ML-DFT-r2SCAN gives BaSrSn (Pnma) (remark: without LO-TO splitting) a highest-frequency Γ mode without LO–TO splitting of 127 cm-1.

ML-DFT-r2SCAN predicts that EuCo4Sn2H2C4 (P42/mmc) has a predicted bandgap energy of 0.00 eV.

ML-r²SCAN+rVV10 predicts that Hf2MoO7 (Cc) has a m_e* of 3.4 mₑ.

ML-DFT-r2SCAN predicts that Pd2In3Sn (Pn-3m) has a bulk modulus of 90 GPa.

ML-DFT-r2SCAN predicts that Rb2NaBiF6 (P21/c) has a hole mass of 7.2 mₑ.

ML-r²SCAN with HSE06 band edges gives the ScRh3–beryllium telluride (001) interface (remark: this method failed a lab check) an E_c − E_F at the interface of 1.77 eV.

ML-DFT-r2SCAN predicts that a-Se45Ga39W16 (remark: a learned potential made the glass) has an ε(0) of 13.9.

an ML model of a learned potential predicts that a-SiO2-Y2O3-Sc2O3 (molar ratio 76.5:17.9:5.6) has a density of 3.24 g/cc.